Surrogate-model predictions

Q: What does estimated HSE06 give for the Ti_Y substitutional defect with the Y monovacancy as its nearest neighbour in bixbyite Y2O3?
A: The defect-pair binding energy for Ti_Y(+1) + v_Y(-3) → Ti_Y–v_Y(-2) is 1.27 eV.